Values estimated by a neural network for materials that may not exist (not calculations).

| formula | symmetry | system | method | remark | result |
|---|---|---|---|---|---|
| a-Ge₂₆Si₃₅Te₃₉ | - | - | ML-r2SCAN with HSE06's shift | a learned potential made the glass; this method failed a lab check | predicted Tauc gap 0.70 eV |
| TmGa2Te3 | Immm | - | ML-r2SCAN+rVV10 | 4f levels left out | predicted band gap 0.00 eV |
| hexagonal OSn₃Te₃ | No. 176 | neutral vacancy on the Sn sublattice, in the tin-rich limit | ML-r2SCAN+rVV10 | - | defect formation energy 0.93 eV |
| rhombohedral Cl₆KNa₂Y | No. 146 | - | ML-HSE06 | - | predicted band gap 6.80 eV |
| orthorhombic MnMoP₂(011) surface | No. 57 | - | ML-r2SCAN | - | surface energy 1.54 J/m2 |
| hexagonal AlCdGeSb | No. 191 | - | ML-HSE06 | - | predicted band gap 0.00 eV |
| Y3ZrBO8 | P21 | - | ML-r2SCAN | - | bulk modulus 150 GPa |
| rhombohedral Al₂CuSe₈V₃ | No. 160 | - | ML-r2SCAN | - | hole mass 2.88 m_e |
| Nb₃Pt/AlGaN₂(101̄0) | - | - | ML-r2SCAN | - | interface energy 1.33 J/m² |
| amorphous Si55Ta24Sr21 oxynitride with 5% N | - | - | ML-r2SCAN | a learned potential made the glass | formation energy -2.92 eV/atom |
| YPdAs | Pmmn | (010) surface | ML-r2SCAN | - | work function 3.69 eV |
| Pm2Au5 | Ibam | neutral Au vacancy, Au-rich | ML-r2SCAN | - | defect formation energy 0.85 eV |